Estimates for ideal, clean interfaces

Crystal & Method & Work of separation [J/m²] \\
\hline
tetragonal Hf$_3$Te$_2$(001) with a tetragonal Nb$_3$Si$_2$(111) overlayer & estimated r2SCAN+rVV10 & 1.07 \\
orthorhombic Y$_4$C$_5$(100) with a tetragonal NbIr(100) overlayer & estimated r2SCAN+rVV10 & 2.99 \\